Machine-learning estimates, not calculations

Task: estimate the ML-r2SCAN+rVV10 result for monoclinic Ag<sub>2</sub>SiS<sub>3</sub>(001)/tetragonal InGaSb<sub>2</sub>(100) [zincblende (110)].
Answer: work of separation 0.46 J/m^2

Q: What does ML-r2SCAN+rVV10 give for cubic TiW(110) [bcc (110)]/cubic KCl(110) (remark: this method failed a lab check: work of separation)?
A: The work of separation is 0.69 J/m^2.

Q: What does ML-r2SCAN+rVV10 give for hexagonal TaB<sub>2</sub>(10-12)/rhombohedral Bi<sub>2</sub>Te<sub>3</sub>(0001) (remark: this method failed a lab check: work of separation)?
A: The work of separation is 1.59 J/m^2.

Task: estimate the ML-r2SCAN+rVV10 result for P-31m PbSb2O6(11-20) on P42/mnm TiO2(101).
Answer: work of separation 1.19 J/m^2

Q: What does ML-r2SCAN+rVV10 give for P-62m Pd2Ge(11-21) on P42/mnm MgF2(101) (remark: this method failed a lab check: work of separation)?
A: The work of separation is 0.47 J/m^2.

Task: estimate the ML-r2SCAN+rVV10 result for tetragonal RuO<sub>2</sub>(100)/cubic TaC(100).
Answer: work of separation 2.25 J/m^2

Q: What does ML-r2SCAN+rVV10 give for hexagonal Hf(10-10)/orthorhombic ZnCl<sub>2</sub>(100) (remark: this method failed a lab check: work of separation)?
A: The work of separation is 2.05 J/m^2.

Q: What does ML-r2SCAN+rVV10 give for Pm-3n V3Sb(110) on Pm-3m HfIr3(111)?
A: The work of separation is 5.31 J/m^2.

Task: estimate the ML-r2SCAN+rVV10 result for Sc(0001) on Ta-ended TaN(10−12) (tungsten carbide structure) (remark: this method has passed no lab check, and failed one on pairs that react).
Answer: work of separation 3.41 J/m^2

Task: estimate the ML-r2SCAN+rVV10 result for orthorhombic SrCaSi(101)/orthorhombic Li<sub>3</sub>PO<sub>4</sub>(100).
Answer: work of separation 0.82 J/m^2

Task: estimate the ML-r2SCAN+rVV10 result for cubic Na(100)/hexagonal AlN(10-10) (remark: this method failed a lab check: work of separation).
Answer: work of separation 0.98 J/m^2

Q: What does ML-r2SCAN+rVV10 give for trigonal Ag<sub>2</sub>F(01-11)/orthorhombic PtSi(100)?
A: The work of separation is 2 J/m^2.

Task: estimate the ML-r2SCAN+rVV10 result for cubic Co<sub>2</sub>FeAl(110)/orthorhombic Ba<sub>2</sub>ZnAs<sub>2</sub>(010) (remark: this method failed a lab check: work of separation).
Answer: work of separation 1.17 J/m^2

Q: What does ML-r2SCAN+rVV10 give for cubic RbCaF<sub>3</sub>(100)/hexagonal GaN(10-10)?
A: The work of separation is 1.12 J/m^2.

Q: What does ML-r2SCAN+rVV10 give for Pt3Sn(111) on WO3(−101) (monoclinic tungsten trioxide structure) (remark: this method failed a lab check: a work of adhesion's change between two substrates)?
A: The work of separation is 0.63 J/m^2.

Q: What does ML-r2SCAN+rVV10 give for rhombohedral KErTe<sub>2</sub>(10-14)/trigonal SnS<sub>2</sub>(0001)?
A: The work of separation is 0.28 J/m^2.

Q: What does ML-r2SCAN+rVV10 give for tetragonal VNi<sub>3</sub>(112)/tetragonal MnPd(110)?
A: The work of separation is 3.9 J/m^2.

Q: What does ML-r2SCAN+rVV10 give for hexagonal Ru(10-11)/orthorhombic InI(001) (remark: this method failed a lab check: work of separation)?
A: The work of separation is 1.66 J/m^2.

Q: What does ML-r2SCAN+rVV10 give for tetragonal Hf<sub>3</sub>Ge<sub>2</sub>(100)/hexagonal TiB<sub>2</sub>(0001)?
A: The work of separation is 4.78 J/m^2.

Task: estimate the ML-r2SCAN+rVV10 result for Pnma Cr3C2(100) on P-6m2 WC(10-10).
Answer: work of separation 5.35 J/m^2

Q: What does ML-r2SCAN+rVV10 give for MoSi<sub>2</sub>(110) (molybdenum disilicide structure) with an Al<sub>3</sub>Sc(111) overlayer (remark: this method has passed no lab check, and failed one on pairs that react)?
A: The work of separation is 2.79 J/m^2.

Task: estimate the ML-r2SCAN+rVV10 result for cubic V<sub>3</sub>Sn(111)/cubic Ag(100).
Answer: work of separation 2.41 J/m^2

Q: What does ML-r2SCAN+rVV10 give for hexagonal K<sub>3</sub>P(10-10)/cubic ScF<sub>3</sub>(110)?
A: The work of separation is 0.47 J/m^2.

Task: estimate the ML-r2SCAN+rVV10 result for Im-3m Ta(111) on Pnma SnSe(100) (remark: this method failed a lab check: work of separation).
Answer: work of separation 2.85 J/m^2